Estimates for ideal, clean interfaces

P63/mmc Tm(10-10) on R-3 Mo3Te4(10-11) was studied in estimated r²SCAN+rVV10, where its work of separation equals 2.42 J m-2.
Within estimated r²SCAN+rVV10, Fd3̄m LaRu₂ (111) on top of I4₁/amd YSi₂ (001) is found to have a work of separation of 2.91 J m-2.
P6₃/mmc K₃Bi (101̄0) on top of R3m MoS₂ (0001) was studied in estimated r²SCAN+rVV10, where its work of separation equals 0.34 J m-2.
P63/mcm Mn5Ge3(10-10) on Fd-3m LuRh2(110) was studied in estimated r²SCAN+rVV10, where its work of separation equals 3.72 J m-2.
Cmce Ga (100) on top of P4/mmm FePt (101) was studied in estimated r²SCAN+rVV10, where its work of separation equals 3.05 J m-2.
Within estimated r²SCAN+rVV10, Pt3Sn(111) on Ti-ended Ti2SC(0001) (211 MAX structure) (remark: this method has passed no lab check, and failed one on pairs that react) is found to have a work of separation of 4.9 J m-2.
Within estimated r²SCAN+rVV10, P6̄m2 WC (112̄0) on top of R3̄m SrCN₂ (112̄0) (remark: this method failed a lab check: work of separation) is found to have a work of separation of 1.6 J m-2.
R-3c LaCuO3(11-20) on P63mc ZnO(11-20) was studied in estimated r²SCAN+rVV10 (remark: this method failed a lab check: work of separation), where its work of separation equals 1.38 J m-2.
Pm3̄m LuMg (100) on top of P6₃/mmc V₂AlC (101̄0) was studied in estimated r²SCAN+rVV10, where its work of separation equals 2.45 J m-2.
Within estimated r²SCAN+rVV10, Pnma NiGe(001) on Pnma ZrGe(001) is found to have a work of separation of 2.1 J m-2.
P4/mmm MnAl (001) on top of I4₁/a SrMoO₄ (101) was studied in estimated r²SCAN+rVV10 (remark: this method failed a lab check: work of separation), where its work of separation equals 0.73 J m-2.
Within estimated r²SCAN+rVV10, P6/mmm HfB2(11-20) on Im-3m Fe(100) is found to have a work of separation of 4.53 J m-2.
Within estimated r²SCAN+rVV10, R3̄m HgIn (112̄0) on top of I4/mmm In (110) is found to have a work of separation of 1.02 J m-2.
Fm-3m TbAs(100) on F-43m GaSb(100) was studied in estimated r²SCAN+rVV10 (remark: this method failed a lab check: work of separation), where its work of separation equals 1.08 J m-2.
Within estimated r²SCAN+rVV10, I4/mmm In (101) on top of P6̄2m Pt₂Ge (112̄1) is found to have a work of separation of 2.15 J m-2.
Pnma PrScO₃ (100) on top of Fm3̄m LiBr (100) was studied in estimated r²SCAN+rVV10, where its work of separation equals 0.65 J m-2.
Im3̄m Cr (100) on top of R3̄m Bi₄Se₃ (0001) was studied in estimated r²SCAN+rVV10, where its work of separation equals 2.32 J m-2.
Pm-3m ScAl3(110) on P4/mbm Hf3Ge2(110) was studied in estimated r²SCAN+rVV10, where its work of separation equals 3.29 J m-2.
P6/mmm VB₂ (101̄2) on top of Fm3̄m Fe₃Al (100) was studied in estimated r²SCAN+rVV10, where its work of separation equals 5.51 J m-2.
I4/m Nb₅Te₄ (100) on top of Cc Cu₂GeS₃ (010) was studied in estimated r²SCAN+rVV10 (remark: this method failed a lab check: work of separation), where its work of separation equals 0.77 J m-2.
P4/mmm TiAl (110) on top of I4̄2d AgInTe₂ (001) was studied in estimated r²SCAN+rVV10 (remark: this method failed a lab check: work of separation), where its work of separation equals 1.81 J m-2.
Within estimated r²SCAN+rVV10, Pm-3m PdCu3(111) on Pm-3m TmTl(100) is found to have a work of separation of 3.12 J m-2.
Within estimated r²SCAN+rVV10, Pm-3m RuAl(111) on P-3m1 CaMg2Sb2(10-11) (remark: this method failed a lab check: work of separation) is found to have a work of separation of 2.44 J m-2.
Within estimated r²SCAN+rVV10, P63/mmc Dy(0001) on I4/mmm Gd2BiO2(101) is found to have a work of separation of 2.06 J m-2.
I4₁/a BaMoO₄ (101) on top of P3̄m1 MgI₂ (0001) was studied in estimated r²SCAN+rVV10, where its work of separation equals 0.24 J m-2.
Im-3m Li(110) on Pm-3m LuMg(110) was studied in estimated r²SCAN+rVV10, where its work of separation equals 1.48 J m-2.
P2₁/m TiS₃ (001) on top of I4₁/a SrAu₂O₄ (110) was studied in estimated r²SCAN+rVV10, where its work of separation equals 0.53 J m-2.
a Pt (111) coating on Ti-terminated Ti₅Si₃ (101̄1) (Mn5Si3 structure) was studied in estimated r²SCAN+rVV10 (remark: this method has passed no lab check, and failed one on pairs that react), where its work of separation equals 5.42 J m-2.
P6₃/mmc Nb₂GaC (0001) on top of Pm3̄m Sc₃InN (100) was studied in estimated r²SCAN+rVV10, where its work of separation equals 3.16 J m-2.
Fm3̄m Pt (111) on top of F4̄3m CdS (111)A was studied in estimated r²SCAN+rVV10 (remark: this method failed a lab check: work of separation), where its work of separation equals 1.92 J m-2.
an In (101) coating on Sr-terminated SrZrO₃ (101) (orthorhombic perovskite structure) was studied in estimated r²SCAN+rVV10 (remark: this method failed a lab check: a work of adhesion's change between two substrates), where its work of separation equals 0.72 J m-2.
Within estimated r²SCAN+rVV10, I4/mmm Pt2Si(101) on Fm-3m ZrC(100) is found to have a work of separation of 2.75 J m-2.